Predictions of a model fitted to DFT for known or invented materials.

With ML-r²SCAN, we obtain for CaHfGa3BiN6 (P-43m, cubic) (remark: without LO-TO splitting) a highest zone-center phonon of 738 cm-1.
Calculations on Ir3Zn22 (C2/m, monoclinic) with ML-r²SCAN yield an estimated band gap of 0.00 eV.
With ML-r²SCAN, we obtain for Zn2AlSb(001) surface (P4/nmm, tetragonal) a work function of 4.45 eV.
Calculations on LiLuO2 (P21/m, monoclinic) with ML-r2SCAN+U yield a formation energy of -3.23 eV/atom.
With ML-r2SCAN+U, we obtain for LiSnMoF6 (P-31c) a shear modulus of 18.5 GPa.
Calculations on VB(111) covered by Cd(0001) with ML-r2SCAN+rVV10 (remark: this method failed a lab check) yield a work of separation of 1.92 J/m².
With ML-r²SCAN, we obtain for the crystalline Pt3V/a-ZrO2 interface (remark: a learned potential made the glass; this method failed a lab check) an effective work function of 4.70 eV.
Calculations on LaMnFeS4(110) surface (Imma, orthorhombic) with ML-r²SCAN yield an adsorption energy of H by r2SCAN of -0.21 eV.
Calculations on Bi3GaO6 (Cmc21, orthorhombic) with ML-HSE06 yield a formation energy of -1.24 eV/atom.
With ML-r2SCAN+rVV10 with HSE06 band edges, we obtain for BaCu2Se2(101) [Pnma]/CuGaS2(110) [I-42d], fit 2 a valence offset (film less substrate) of 0.45 eV.
With ML-r2SCAN+D3, we obtain for melt-quenched amorphous Ga0.04Ge0.28Te0.5S0.18 (remark: a learned potential made the glass) a formation energy of -0.07 eV/atom.
Calculations on Mo7N8(10-1) surface (P2/m, monoclinic) with ML-r²SCAN yield an adsorption energy of F by r2SCAN of -1.46 eV.
With ML-r2SCAN with HSE06 band edges, we obtain for S on O's site in MgSe2O5 (Pbcn) (in the growth that favours it most) (remark: further charges may be stable) a formation energy with Fermi level in mid gap of 4.24 eV.
With ML-r²SCAN, we obtain for Hf7Pt6Cu3C3 (Pm-3m, cubic) a bulk modulus of 206 GPa.
With ML-r²SCAN, we obtain for a neutral O vacancy in Ca3Y2O5F2 (I4/mmm) (O-rich) a formation energy of 6.52 eV.
With ML-r2SCAN+rVV10, we obtain for melt-quenched amorphous SiHfBOxNy (Si:Hf:B = 79:15:6, O:N = 58:42) (remark: a learned potential made the glass) a formation energy of -2.16 eV/atom.